Machine-learning estimates, not calculations

When the Y(0001)/Al-terminated Ti3AlC2(0001) interface is calculated with ML-estimated r²SCAN+rVV10 (remark: this method has passed no lab check, and failed one on pairs that react), the reversible work per unit area to separate the interface into two free surfaces is 2.97 J/m². We ran ML-estimated r²SCAN+rVV10 on Fm-3m Cs2PtCl6(111) on P63mc InN(0001)B and found that its work per unit area to separate the interface into two free surfaces is 0.71 J/m². We ran ML-estimated r²SCAN+rVV10 on F-43m NiMnSb(100)/Cmc2_1 BaZnF4(010) (remark: this method failed a lab check: work of separation) and found that its work per unit area to separate the interface into two free surfaces is 0.72 J/m². When Cmcm Ta3N5(001) on Pbcn MgNb2O6(100) is calculated with ML-estimated r²SCAN+rVV10, the work per unit area to separate the interface into two free surfaces is 2 J/m². We ran ML-estimated r²SCAN+rVV10 on Fm-3m KCl(100)/Immm RbO(001) and found that its work per unit area to separate the interface into two free surfaces is 0.16 J/m². When K(110) on BaO-ended BaSnO3(001) (cubic perovskite structure) is calculated with ML-estimated r²SCAN+rVV10 (remark: this method failed a lab check: a work of adhesion's change between two substrates), the reversible work per unit area to separate the interface into two free surfaces is 0.52 J/m². We ran ML-estimated r²SCAN+rVV10 on P6_3/mmc Ti2AlC(0001)/Fm-3m Ar(100) (remark: this method failed a lab check: work of separation) and found that its work per unit area to separate the interface into two free surfaces is 0.2 J/m². When I4/m Nb4N5(100)/P3_121 Se(10-10) is calculated with ML-estimated r²SCAN+rVV10 (remark: this method failed a lab check: work of separation), the work per unit area to separate the interface into two free surfaces is 1.7 J/m². We ran ML-estimated r²SCAN+rVV10 on Pnnm InS(010)/Fm-3m SnTe(111) and found that its work per unit area to separate the interface into two free surfaces is 0.53 J/m². When C2/m NbSb2(20-1)/Fm-3m Ir(100) is calculated with ML-estimated r²SCAN+rVV10, the work per unit area to separate the interface into two free surfaces is 3.4 J/m². When Cmcm InVO4(010)/Fdd2 PdF4(110) is calculated with ML-estimated r²SCAN+rVV10, the work per unit area to separate the interface into two free surfaces is 2.12 J/m². When Pm-3m AuZn(100) on Cmcm BaPdS2(010) is calculated with ML-estimated r²SCAN+rVV10 (remark: this method failed a lab check: work of separation), the work per unit area to separate the interface into two free surfaces is 1.09 J/m². When Pnma CoB(001) on Fm-3m HfO2(111) is calculated with ML-estimated r²SCAN+rVV10 (remark: this method failed a lab check: work of separation), the work per unit area to separate the interface into two free surfaces is 1.49 J/m². We ran ML-estimated r²SCAN+rVV10 on I4/mmm In(101)/Fm-3m DyH2(111) and found that its work per unit area to separate the interface into two free surfaces is 1.38 J/m². When Pna21 CdP2(110) on Pm-3m Sr3BiN(110) is calculated with ML-estimated r²SCAN+rVV10, the work per unit area to separate the interface into two free surfaces is 0.93 J/m². We ran ML-estimated r²SCAN+rVV10 on Pnma CoB(001)/Imma Zn2SnO4(101) [spinel (111)] (remark: this method failed a lab check: work of separation) and found that its work per unit area to separate the interface into two free surfaces is 2.08 J/m². When R-3m SnSb2Te4(0001)/P-6m2 GaSe(0001) is calculated with ML-estimated r²SCAN+rVV10, the work per unit area to separate the interface into two free surfaces is 0.21 J/m². We ran ML-estimated r²SCAN+rVV10 on Pm-3m SmRh(110)/P-62m Pt2Ge(10-11) and found that its work per unit area to separate the interface into two free surfaces is 3.13 J/m². We ran ML-estimated r²SCAN+rVV10 on I-42d AgAlTe2(101)/F-43m AgI(110) and found that its work per unit area to separate the interface into two free surfaces is 0.31 J/m². When P6222 NbSi2(10-10) on Pm-3m BaSnO3(110) is calculated with ML-estimated r²SCAN+rVV10 (remark: this method failed a lab check: work of separation), the work per unit area to separate the interface into two free surfaces is 2.56 J/m². We ran ML-estimated r²SCAN+rVV10 on I-42d AgGaSe2(101) on F-43m LiAlSi(110) and found that its work per unit area to separate the interface into two free surfaces is 1.03 J/m². We ran ML-estimated r²SCAN+rVV10 on the Cd(0001)/TiAl-terminated Ti3AlN(001) interface (remark: this method has passed no lab check, and failed one on pairs that react) and found that its reversible work per unit area to separate the interface into two free surfaces is 1.72 J/m². When Pm-3m LaAlO3(110)/Fm-3m Na2Se(110) is calculated with ML-estimated r²SCAN+rVV10, the work per unit area to separate the interface into two free surfaces is 0.79 J/m². When Pm-3m HoTl(110)/Pm-3n Nb3Te(110) is calculated with ML-estimated r²SCAN+rVV10, the work per unit area to separate the interface into two free surfaces is 3.18 J/m².